Estimates for ideal, clean interfaces

a V$_3$B$_2$(201)/CoAl(100) junction was studied in ML-predicted r2SCAN+rVV10, where its ideal work of separation equals 5.76 J m⁻².

an AuSn(10$\bar{1}$0)/Li$_2$S(111) junction was studied in ML-predicted r2SCAN+rVV10 (remark: this method failed a lab check: work of separation), where its ideal work of separation equals 0.42 J m⁻².

Within ML-predicted r2SCAN+rVV10, TiAl(101) on Sc-terminated ScB$_2$(11$\bar{2}$1) (remark: this method has passed no lab check, and failed one on pairs that react) is found to have an ideal work of separation of 2.18 J m⁻².

Within ML-predicted r2SCAN+rVV10, an Ag(111)/ScNiBi(110) junction (remark: this method failed a lab check: work of separation) is found to have an ideal work of separation of 1.72 J m⁻².

a Zr$_5$Al$_3$C(10$\bar{1}$1)/hexagonal MoS$_2$(0001) junction was studied in ML-predicted r2SCAN+rVV10 (remark: this method failed a lab check: work of separation), where its ideal work of separation equals 1.25 J m⁻².

an Ac(111)/RbAlF$_4$(001) junction was studied in ML-predicted r2SCAN+rVV10 (remark: this method failed a lab check: work of separation), where its ideal work of separation equals 0.08 J m⁻².

Within ML-predicted r2SCAN+rVV10, Pnma Nb2C(100) on Pm-3n Mo3Si(110) is found to have an ideal work of separation of 5.13 J m⁻².

Within ML-predicted r2SCAN+rVV10, P213 PtAl(111) on P63/mmc Tm(0001) is found to have an ideal work of separation of 4.12 J m⁻².

Within ML-predicted r2SCAN+rVV10, a Ti$_2$AlC(0001)/Sr$_3$P$_2$O$_8$(0001) junction (remark: this method failed a lab check: work of separation) is found to have an ideal work of separation of 0.65 J m⁻².

a MoO$_3$(100)/SrS$_2$(001) junction was studied in ML-predicted r2SCAN+rVV10, where its ideal work of separation equals 0.53 J m⁻².

an AlN(10$\bar{1}$0)/FeAs$_2$(010) junction was studied in ML-predicted r2SCAN+rVV10, where its ideal work of separation equals 1.61 J m⁻².

Within ML-predicted r2SCAN+rVV10, a Rh$_2$P(100)/Ba$_2$In$_2$O$_5$(100) junction (remark: this method failed a lab check: work of separation) is found to have an ideal work of separation of 2.36 J m⁻².

a TmTl(111)/Cr$_3$Si(100) junction was studied in ML-predicted r2SCAN+rVV10, where its ideal work of separation equals 2.83 J m⁻².

Within ML-predicted r2SCAN+rVV10, a Rh(111)/YGa$_2$(0001) junction is found to have an ideal work of separation of 4 J m⁻².

a ScGe(111)/Nb$_2$AlC(0001) junction was studied in ML-predicted r2SCAN+rVV10, where its ideal work of separation equals 3.64 J m⁻².

a ZrB$_2$(11$\bar{2}$0)/BaMoO$_3$(100) junction was studied in ML-predicted r2SCAN+rVV10, where its ideal work of separation equals 2.84 J m⁻².